Values estimated by a neural network for known or invented materials (not calculations):

Ca2Ag4Ga3In (space group No. 115) by ML-r²SCAN → reflectance dip wavelength 456 nm
Y5Al3N4 (space group No. 127) by ML-r²SCAN → reflectance dip wavelength 520 nm
Mg4CuZn2 (space group No. 166) by ML-r²SCAN → reflectance dip wavelength 706 nm
Ba3Pd5Zn (space group No. 193) by ML-r²SCAN → reflectance dip wavelength 540 nm
Mg2Ag8Ga (space group No. 12) by ML-r²SCAN → reflectance dip wavelength 453 nm
SrAgZnGa2 (space group No. 119) by ML-r²SCAN → reflectance dip wavelength 532 nm
PdCu6Au5 (space group No. 123) by ML-r²SCAN → reflectance dip wavelength 477 nm
YAgAl (space group P-6m2) by ML-r²SCAN → reflectance dip wavelength 425 nm
Ca4PtAu2 (space group No. 166) by ML-r²SCAN → reflectance dip wavelength 478 nm
TaVCo (space group Amm2) by ML-r²SCAN → reflectance dip wavelength 488 nm
CaHfZn4 (space group P6/mmm) by ML-r²SCAN → reflectance dip wavelength 510 nm
Ca2Sc2Sb2P (space group I4/mmm) by ML-r2SCAN+rVV10 → reflectance dip wavelength 521 nm
Ba3Pd2In3 (space group No. 63) by ML-r²SCAN → reflectance dip wavelength 451 nm
SrHfZn3Rh2 (space group No. 164) by ML-r²SCAN → reflectance dip wavelength 533 nm
MnPd2Au3 (space group No. 70) by ML-r²SCAN → reflectance dip wavelength 564 nm
Y3IrNb3Si2 (space group No. 189) by ML-r²SCAN → reflectance dip wavelength 466 nm
Sc4C2TeO (space group No. 187) by ML-r²SCAN → reflectance dip wavelength 469 nm
Al2AuTe2 (space group No. 139) by ML-r²SCAN → reflectance dip wavelength 589 nm
BaCa3LaAg4 (space group No. 187) by ML-r²SCAN → reflectance dip wavelength 473 nm
Sc2SbSe (space group No. 123) by ML-r²SCAN → reflectance dip wavelength 623 nm
Sc3IrGa3Mg2 (space group P-62m) by ML-r²SCAN → reflectance dip wavelength 438 nm
Cu2Ga3Al (space group No. 115) by ML-r²SCAN → reflectance dip wavelength 681 nm
ScPMo2 (space group No. 123) by ML-r²SCAN → reflectance dip wavelength 484 nm
YTi2W3 (space group P4/mmm) by ML-r²SCAN → reflectance dip wavelength 446 nm